Estimates, from a fitted model

For each compound: ML-estimated total thermal conductivity [W/(m K)]; ML-estimated formation enthalpy [eV/atom]; ML-estimated Debye temperature [K]; ML-estimated Young's modulus [gigapascals]; ML-estimated highest phonon frequency [cm⁻¹]
Ba3GeO5 | 1.55, -2.8, 310, 90, 751
Cl11Cu4Rb3 | 0.82, -1.3, 170, 21, 310
AgLaSe2 [R-3m] | 0.94, -1.5, 210, 59, 166
Zn2AlCr3S8 | 2.81, -1.0, 380, 110, 428
I5Ta | 0.69, -0.47, 99, 18, 214
BaSb | 1.44, -1.1, 180, 43, 152
NbO7Tb3 | 0.98, -3.6, 440, 190, 844
PrCu0.776Ag0.194Sb2 | 14.8, -0.77, 230, 80, 170
Al2BaGeSe6 | 0.69, -1.2, 220, 48, 399
Hg3Na2Te4 | 0.412, -0.45, 120, 26, 180
Zr0.9Ti0.1CoSb | 11.9, -0.77, 390, 200, 267
As12Co4La | 4.24, -0.41, 410, 200, 310
Tm1.97Co0.03O3 | 7.0, -3.9, 400, 180, 622
As2BaSn | 1.67, -0.71, 210, 52, 232
In2Bi4Se2O7 | 1.20, -1.3, 260, 100, 512
Ba2S | 7.2, -1.6, 150, 24, 158
Na3ScSe5Si | 0.91, -1.3, 230, 41, 451
Ba4PtZr3O11.2S0.8 | 2.07, -3.2, 410, 180, 793
La2Mn2Te7 | 4.00, -1.0, 190, 55, 187
DyIS | 1.75, -2.1, 170, 36, 294
IrLaS3 [Pnma] | 2.87, -1.4, 290, 110, 370
DySSb | 13.3, -1.6, 260, 100, 265
CuKTe2 [I-42d] | 10.2, -0.55, 160, 29, 181
Tl0.846Cu0.094Mo3Se3 | 1.29, -0.48, 180, 45, 330
NaP2Rh2 [I4/mmm] | 18.0, -0.75, 300, 110, 439
Te4Tl2Zn | 0.67, -0.29, 140, 33, 179
BiS6Tl9 | 0.419, -0.35, 120, 27, 269
KBiTe2 | 0.78, -0.61, 170, 40, 132
CsLi3Se2 | 1.68, -1.4, 250, 39, 362
Sn0.8Ca0.2S | 0.85, -0.8, 250, 57, 269
F8GdLi2Yb | 2.95, -4.0, 370, 90, 548
O12Rh5Sb3 | 5.4, -1.2, 360, 140, 686